A fitted model's guesses for possibly hypothetical materials (not calculations).

Calculations on AmLi$_2$Br$_6$ (P-31m, no. 162) with ML-r2SCAN+rVV10 yield an electron effective mass of 6.9 m0.

With ML-r²SCAN, we obtain for Ag3WO4F (P21/m) a static ε$_r$ of 11.8.

With ML-r2SCAN with HSE06 band edges, we obtain for Si vacancy in CaTi2ZnSi2O10 (Cc) (in the growth that favours it most) (remark: further charges may be stable) a defect formation energy with E$_F$ halfway between the VBM and CBM of 4.80 eV.

Calculations on the (001) facet of Re$_5$Ho$_{10}$Nd$_2$B$_5$C$_3$ (P2/m, no. 10) with ML-r²SCAN yield a WF of 2.93 eV.

With ML-GGA-PBEsol, we obtain for the (10-2) facet of Cu$_4$NiGe (P2$_1$/m, no. 11) a surface energy per unit area of 1.53 J m⁻².

With ML-r2SCAN+rVV10, we obtain for C14H16Ir2S (P-1) a m$_h$* of 7.6 m0.

Calculations on glassy Al–P–O (32.1 at.% Al, 5.7 at.% P and 62.3 at.% O) with ML-r²SCAN (remark: a learned potential made the glass) yield a low-frequency dielectric constant of 7.37.

Calculations on Cu(100)/SnSe$_2$ monolayer with ML-r2SCAN+rVV10 yield a work of separation without relaxation of 3.07 J m⁻².

Calculations on HgCu$_2$O$_4$ (P2$_1$/c, no. 14) with ML-r²SCAN yield an estimated bandgap of 0.48 eV.

Calculations on Zr3Ga2 on Si(110), with segregated S with ML-r²SCAN yield an energy per unit interface area of -0.42 J m⁻².

With ML-r²SCAN, we obtain for Zn$_2$PdGd (Cmcm, no. 63) a shear elastic modulus of 28.0 GPa.

With ML-r2SCAN+rVV10, we obtain for C$_{15}$H$_{26}$O$_3$S (P1, no. 1) an electron effective mass of 6.0 m0.

With an ML model of a dielectric-dependent hybrid with spin–orbit coupling, we obtain for a β-Al$_{1.25}$In$_{0.25}$Ga$_{0.5}$O$_3$/β-AlIn$_{0.25}$Ga$_{0.75}$O$_3$ heterostructure, pseudomorphic on β-Ga$_2$O$_3$(010) (remark: this method failed a lab check) a CBO (β-AlIn$_{0.25}$Ga$_{0.75}$O$_3$ − β-Al$_{1.25}$In$_{0.25}$Ga$_{0.5}$O$_3$) of -0.13 eV.

With ML-r²SCAN, we obtain for VTi$_3$C$_4$ (R-3m, no. 166) a shear elastic modulus of 210 GPa.

With ML-r²SCAN, we obtain for Bi$_3$NBr$_6$ (Pbcm, no. 57) (remark: without LO-TO splitting) a maximum zone-center phonon frequency (no LO-TO splitting) of 584 cm⁻¹.

Calculations on NiPdPt2 (P4/mmm) with ML-r²SCAN yield a ΔE$_f$ of -0.10 eV/atom.

Calculations on YOF(0001) covered by NbGe$_2$(10-11) with ML-r2SCAN+rVV10 (remark: this method failed a lab check) yield a work of separation per unit area of 0.44 J m⁻².

Calculations on the (0001) facet of RuAg$_2$TlF$_{12}$ (P6$_3$mc, no. 186) (from the bulk band edges) with ML-r²SCAN yield a VBM depth below vacuum of 8.42 eV.

Calculations on KAgC$_2$N$_2$ (P-31c, no. 163) with ML-r²SCAN yield a bulk elastic modulus of 16.7 GPa.

With ML-r2SCAN+rVV10, we obtain for amorphous Al37Zr36La27 oxide (remark: a learned potential made the glass) an elastic modulus of 115 GPa.

Calculations on glassy Si–Mg–O–N (37.5 at.% Si, 5.6 at.% Mg, 9.7 at.% O and 47.2 at.% N) with ML-r2SCAN+rVV10 (remark: a learned potential made the glass) yield a density (d) of 2.96 g/cc.

With ML-r2SCAN+rVV10, we obtain for Ge$_2$Sb$_2$Te$_5$(0001) covered by LaBi(100) (remark: this method failed a lab check) a work of separation per unit area of 0.47 J m⁻².

Calculations on Tl$_2$CrBr$_5$·H$_2$O (Pnma, no. 62) with ML-r2SCAN+U yield a shear elastic modulus of 8.1 GPa.

Calculations on the (11-20) surface of NaY2RuIrH12 (P3m1) with ML-r2SCAN+rVV10 yield a VBM depth below vacuum of 5.12 eV.

With ML-RPBE, we obtain for the (10-17) facet of CrHf$_2$C$_2$ (R-3m, no. 166) a H adsorption energy (RPBE) of -1.10 eV.

With ML-r2SCAN+rVV10, we obtain for AgHF (C2/m, no. 12) an electron effective mass of 0.60 m0.

With ML-r2SCAN+rVV10 with HSE06 band edges, we obtain for the SrO(100)/MoO$_3$(100) heterojunction a VBO (SrO − MoO$_3$) of 2.07 eV.

Calculations on the (100) facet of ThCu$_2$Ba$_2$Se$_5$ (C2/m, no. 12) (from the bulk band edges) with ML-r2SCAN+rVV10 yield a VBM depth below vacuum of 4.51 eV.

Calculations on the a-Si$_{0.7}$Er$_{0.3}$O$_{1.85}$/GaN interface with ML-r2SCAN with hybrid band edges (remark: a learned potential made the glass; this method failed a lab check; 4f levels left out) yield an electron tunneling barrier of 3.30 eV.

With ML-r²SCAN, we obtain for Ga$_3$Ag$_5$Ba$_2$ (P-4m2, no. 115) a ΔE$_f$ of -0.26 eV/atom.

Calculations on Nb$_5$Ga$_6$Ti (Pmm2, no. 25) with ML-r²SCAN yield a free-carrier plasma frequency of 3.20 eV.

With ML-r²SCAN, we obtain for Pd4CuIn3 (P4/mmm) an estimated bandgap of 0.00 eV.